Surrogate-model predictions

According to ML-estimated DFT-r2SCAN, Au_i diffusion in zinc-blende InP (F-43m) (1+ charge state) has a migration barrier of 0.65 eV. At the estimated DFT-r2SCAN level, W_i diffusion in 4H-SiC (P6_3mc) (4+ charge state) shows a migration barrier of 2.4 eV. At the ML-estimated DFT-r2SCAN level, Sn_i diffusion in zinc-blende GaAs (F-43m) (1+ charge state) shows a migration barrier of 1.02 eV. At the estimated DFT-HSE06 level, Mo migration by the interstitial mechanism in ZnO (P63mc) (wurtzite, charge +4) shows a migration barrier of 1.35 eV. At the ML-predicted DFT-r2SCAN level, P_i diffusion in monoclinic HfO2 (P2_1/c) (1+ charge state) shows a migration barrier of 2.32 eV. At the surrogate DFT-r2SCAN level, Co_i diffusion in zinc-blende GaSb (F-43m) (1+ charge state) shows a migration barrier of 0.41 eV. At the estimated DFT-HSE06 level, Cu_i diffusion in wurtzite BeO (P6_3mc) (1- charge state) shows a migration barrier of 0.71 eV. According to ML-DFT-r2SCAN, N_i diffusion in rutile SnO2 (P4_2/mnm) (1- charge state) has a migration barrier of 1.43 eV. According to ML-DFT-HSE06, Pd_i diffusion in diamond-cubic Si (Fd-3m) (1+ charge state) has a migration barrier of 0.23 eV. At the ML-estimated DFT-r2SCAN level, C_i diffusion in β-Si3N4 (P6_3/m) (neutral charge state) shows a migration barrier of 1.23 eV. According to ML-DFT-HSE06, Ta_i diffusion in rhombohedral AlLaO3 (R-3c) (1+ charge state) has a migration barrier of 1.51 eV. According to ML-estimated DFT-HSE06, Mn_i diffusion in rutile TiO2 (P4_2/mnm) (2+ charge state) has a migration barrier of 0.95 eV.